Provenance: each value below was estimated by a machine-learned model emulating the named method, and none was calculated or measured. Some random noise has been added.

When Ge containing the W interstitial attached to a complex of one vacancy and three As on adjoining lattice sites is treated with estimated HSE06, the neutral-interstitial binding energy is about 2.21 eV.
For a system consisting of the product of an adsorbed F atom falling into the V_Te defect in 1L MoTe2, the estimated HSE06 defect binding energy (pair and separate parts all uncharged, positive means bound) is 2.5 eV.
In the case of one B atom in place of a host Si atom at the plane of contact between V3Ir and Si(100) (remark: an idealized interface), the segregation energy (energy change on moving the dopant from inside the semiconductor to its most stable interface site) from estimated r2SCAN is -0.7 eV.
Property: complex binding energy (positive = bound) for neutral defects; system: the Ta-S pair (TaAl–SN) in 2H-AlN; estimated HSE06 value: -0.05 eV.
Based on estimated HSE06, the neutral-pair binding energy for a defect pair in 1L MoSe2 with Ta at a site normally held by Mo next to a single Mn atom replacing Mo is estimated at 0.8 eV.
The estimated HSE06 result for the binding energy of the complex for neutral defects (energy cost of separating the pair) of Br on As's site next to interstitial Fe in B3 AlAs is 0.5 eV.
Note that the estimated r2SCAN relaxed separation work (lower of the values for leaving the impurity on the film or on the substrate) for Pt(001) on SrMoO4(112) with O at a dose of 1.2e15 cm^-2 trapped beneath the film (remark: not checked against measurements) is 0.0 J m⁻².
The association energy (positive means attraction) for neutral defects for the Ru-Ru pair (Ru_Si–Ru_Si) in zincblende SiGe (an ordered alloy), according to estimated HSE06, is 0.3 eV.
We consider Zn at an interstitial site neighboring Si-site Li in zinc blende Si0.5Ge0.5 (F-43m, No. 216, ordered arrangement of the alloy atoms), for which the estimated HSE06 binding energy of the complex for neutral pair from neutral constituents (energy released on pairing) is about 3.9 eV.
According to estimated r2SCAN, the interfacial segregation energy for one S atom in place of a host Si atom at the buried interface of Sc2Pt-covered Si(110) (remark: an idealized interface) equals -2.24 eV.
With exchange and correlation described by estimated r2SCAN, the segregation energy (minimum dopant energy over interface sites minus its energy within the semiconductor) for an interstitial Al atom sitting between the SrSi film and the Si(110) surface (remark: an idealized interface) is -2.48 eV.
What does estimated r2SCAN give for the segregation energy (dopant energy at the best interface site minus that inside the semiconductor) of an extra Co atom between lattice sites at the interface of YZn on Si(100) (remark: an idealized interface)? about -1.7 eV.
